Predictions of a model fitted to DFT for real and hypothetical materials

With ML-DFT-r2SCAN, we obtain for Li4CaP2 (space group R-3m) an effective mass of conduction electrons within the a–b plane of 0.5 m_e.
Calculations on Ba2Sr7V4Ga2O22 (space group R-3) with ML-DFT-r2SCAN yield an effective mass of conduction electrons within the a–b plane of 9 m_e.
Calculations on Cl₂Lu₂Si (space group P-3m1, no. 164) with ML-r2SCAN+rVV10 yield an effective mass of conduction electrons within the a–b plane of 0.26 m_e.
Calculations on AlInO₆Si₂ (space group I4₁/a, no. 88) with ML-DFT-r2SCAN yield an effective mass of conduction electrons within the a–b plane of 1.2 m_e.
With ML-DFT-r2SCAN, we obtain for As₂HfO₈Sr (space group P-3, no. 147) an effective mass of conduction electrons within the a–b plane of 0.5 m_e.
Calculations on PbThCl6 (space group R-3) with ML-r2SCAN+rVV10 yield an effective mass of conduction electrons within the a–b plane of 5 m_e.
Calculations on BaF₆NaSc (space group P-31c, no. 163) with ML-DFT-r2SCAN yield an effective mass of conduction electrons within the a–b plane of 7 m_e.
With ML-r2SCAN+rVV10, we obtain for Rb2LuBiTe4 (space group P-3m1) an effective mass of conduction electrons within the a–b plane of 0.26 m_e.